A fitted model's guesses

Sn$_5$Te$_6$ (#166) by ML-PBEsol with spin–orbit coupling → resistivity ρ at 300 K 84 uOhm cm
LiPt$_6$Si$_4$ (#187) by ML-r2SCAN → resistivity ρ at 300 K 52 uOhm cm
BaSmCu$_2$GeB$_4$ (#139) by ML-r2SCAN → resistivity ρ at 300 K 28.0 uOhm cm
RaInO (Pmma) by ML-PBEsol → resistivity ρ at 300 K 38.9 uOhm cm
Y5Lu15Si16S4 (Cm) by ML-r2SCAN → resistivity ρ at 300 K 51 uOhm cm
CaMgZn$_4$Rh$_4$Ge$_4$ (#164) by ML-r2SCAN → resistivity ρ at 300 K 23.5 uOhm cm
Ti10Al3Ga3Co2Si2 (P4) by ML-PBEsol → resistivity ρ at 300 K 143 uOhm cm
Fe5Co (C2/m) by ML-PBEsol with spin–orbit coupling → resistivity ρ at 300 K 6.3 uOhm cm
PtGe$_3$ (#221) by ML-PBEsol with spin–orbit coupling → resistivity ρ at 300 K 27.1 uOhm cm
Mn2CoIn3 (Cmmm) by ML-PBEsol → resistivity ρ at 300 K 35.3 uOhm cm
SrCu$_2$In$_2$ (#12) by ML-r2SCAN → resistivity ρ at 300 K 17.0 uOhm cm
Ni$_6$Al$_2$C (#225) by ML-PBEsol → resistivity ρ at 300 K 37.3 uOhm cm
HfSi (#63) by ML-r2SCAN → resistivity ρ at 300 K 15.7 uOhm cm
Zr$_5$Si$_2$As$_2$ (#64) by ML-r2SCAN → resistivity ρ at 300 K 62 uOhm cm
Hf$_2$SnSi (#11) by ML-r2SCAN → resistivity ρ at 300 K 27.7 uOhm cm
Hf2Sc12Te7Pd3 (R-3m) by ML-PBEsol → resistivity ρ at 300 K 110 uOhm cm
CoNi (#123) by ML-PBEsol → resistivity ρ at 300 K 2.10 uOhm cm
Pd$_5$GaIn$_2$ (#2) by ML-r2SCAN → resistivity ρ at 300 K 12.2 uOhm cm
EuMg$_6$Sn$_3$B$_4$Rh$_9$ (#160) by ML-PBEsol → resistivity ρ at 300 K 33.6 uOhm cm
Ru$_4$Sb$_3$Te$_5$ (#146) by ML-r2SCAN → resistivity ρ at 300 K 92 uOhm cm
Zr$_6$Sc$_2$As$_5$P$_3$ (#71) by ML-r2SCAN → resistivity ρ at 300 K 26.1 uOhm cm
CsU$_2$ (#164) by ML-r2SCAN → resistivity ρ at 300 K 69 uOhm cm
Hf$_2$CoNiGe$_2$ (#19) by ML-r2SCAN → resistivity ρ at 300 K 93 uOhm cm
Hg$_2$Te$_2$SeS (#139) by ML-PBEsol with spin–orbit coupling → resistivity ρ at 300 K 44.3 uOhm cm
SnZr3N4 (R-3m) by ML-r2SCAN → resistivity ρ at 300 K 43.9 uOhm cm
Mo3MnV6Ge2 (P3m1) by ML-r2SCAN → resistivity ρ at 300 K 67 uOhm cm
La3Y2Al12 (C2/m) by ML-r2SCAN → resistivity ρ at 300 K 44.0 uOhm cm
La$_2$Ni$_2$Pd (#71) by ML-r2SCAN → resistivity ρ at 300 K 55 uOhm cm
EuBi (#123) by ML-PBEsol → resistivity ρ at 300 K 37.6 uOhm cm
Hf$_2$Mg$_3$Nb$_6$Cr$_4$Ga$_6$ (#12) by ML-r2SCAN → resistivity ρ at 300 K 122 uOhm cm
Ag6Ga8Sn (R-3) by ML-r2SCAN → resistivity ρ at 300 K 23.4 uOhm cm
Cu3Ni7P4 (P-3) by ML-r2SCAN → resistivity ρ at 300 K 37.8 uOhm cm